formula, symmetry, functional, result
Ti2I3Ag, "P4/mmm, #123", ML-r²SCAN, estimated band gap 0.05 eV
NiSiP(210), "F-43m, #216", ML-r²SCAN, work function φ 4.91 eV